A fitted model's guesses for known or invented materials (not first-principles results)

We ran ML-DFT (r2SCAN) on Sr6Y25Zn3Ag2Sn9 (space group P63/mcm) and found that its shear modulus is 31 GPa.